Estimates for ideal, clean interfaces

RbCaF3(100) [Pm-3m] covered by YSi(111) [Cmcm] by surrogate r2SCAN+rVV10 (remark: this method failed a lab check: work of separation) → work of separation 0.79 J/m²
InGaO3(0001) [P6_3/mmc] covered by AlAs(100) [F-43m] by surrogate r2SCAN+rVV10 → work of separation 2.72 J/m²
Ba2ZnN2(001) [I4/mmm] covered by TaN(100) [Fm-3m] by surrogate r2SCAN+rVV10 (remark: this method failed a lab check: work of separation) → work of separation 0.93 J/m²
P63/mmc Ti(10-11) on P63/mmc Os(0001) by surrogate r2SCAN+rVV10 → work of separation 5.91 J/m²
Ag(110) [Fm-3m] covered by Ta6S(001) [C2/c] by surrogate r2SCAN+rVV10 → work of separation 3.26 J/m²
NiSi2(110) [Fm-3m] covered by MoO2(100) [P4_2/mnm] by surrogate r2SCAN+rVV10 → work of separation 1.34 J/m²
BP(110) [F-43m] covered by MoP(10-10) [P-6m2] by surrogate r2SCAN+rVV10 (remark: this method failed a lab check: work of separation) → work of separation 1.93 J/m²
Cu(001) on B-ended aluminium diboride-type AlB2(0001) by surrogate r2SCAN+rVV10 (remark: this method has passed no lab check, and failed one on pairs that react) → work of separation 3.28 J/m²
MnBi(10-10) [P6_3/mmc] covered by Al(100) [Fm-3m] by surrogate r2SCAN+rVV10 → work of separation 1.13 J/m²
BaZrO3(110) [Pm-3m] covered by CoGa(110) [Pm-3m] by surrogate r2SCAN+rVV10 (remark: this method failed a lab check: work of separation) → work of separation 1.28 J/m²
Al3Sc(111) on rock salt-type VN(110) by surrogate r2SCAN+rVV10 (remark: this method has passed no lab check, and failed one on pairs that react) → work of separation 2.89 J/m²
La(111) on HfSi2(111) (C49 structure) by surrogate r2SCAN+rVV10 (remark: this method has passed no lab check, and failed one on pairs that react) → work of separation 2.94 J/m²
Pnma Cr3C(010) on P6/mmm ThIr5(0001) by surrogate r2SCAN+rVV10 → work of separation 6.67 J/m²
Fm-3m Pt(100) on I-4 Zr3Te(101) by surrogate r2SCAN+rVV10 → work of separation 4.93 J/m²
PbTiO3(110) [Pm-3m] covered by ZrRh3(110) [Pm-3m] by surrogate r2SCAN+rVV10 (remark: this method failed a lab check: work of separation) → work of separation 2.82 J/m²
FeRh(100) [Pm-3m] covered by Au(100) [Fm-3m] by surrogate r2SCAN+rVV10 → work of separation 4.63 J/m²
Pm-3m YbIn(110) on Fm-3m LuS(100) by surrogate r2SCAN+rVV10 → work of separation 1.32 J/m²
Ba2Bi2O5(100) [P2_1/c] covered by LaAsTe(001) [Pnma] by surrogate r2SCAN+rVV10 → work of separation 1.29 J/m²
Cu2CdSnTe4(001) [I-42m] covered by KPrS2(10-14) [R-3m] by surrogate r2SCAN+rVV10 → work of separation 0.55 J/m²
R-3m NaTmS2(10-14) on Pnma Ca2Sn(001) by surrogate r2SCAN+rVV10 → work of separation 1.01 J/m²
TiGe2(111) [Fddd] covered by Cu(100) [Fm-3m] by surrogate r2SCAN+rVV10 → work of separation 2.56 J/m²
CdCN2(01-12) [R-3m] covered by HoHg(100) [Pm-3m] by surrogate r2SCAN+rVV10 (remark: this method failed a lab check: work of separation) → work of separation 2.25 J/m²
Nb3B2(111) [P4/mbm] covered by Li(100) [Im-3m] by surrogate r2SCAN+rVV10 → work of separation 2.32 J/m²
P-62m TaN(10-10) on I41/amd TbPO4(110) by surrogate r2SCAN+rVV10 (remark: this method failed a lab check: work of separation) → work of separation 2.24 J/m²